Surrogate-model predictions

4H-SiC, Mo_Si substitution next to a beryllium interstitial by estimated HSE06 → energy released by the reaction Mo_Si(0) + Be_i(0) → Mo_Si–Be_i(0) 1.06 eV
polar orthorhombic HfO₂ (space group Pca2₁, No. 29), O-site C next to an interstitial vanadium atom by ML-estimated DFT-HSE06 (remark: shallow levels aren't counted) → transition level above valence band (-4/-5) 6.06 eV
GaN (space group P63mc), H migration by the interstitial mechanism, wurtzite, charge -1 by ML-predicted r2SCAN → kinetic barrier to long-range diffusion 1.6 eV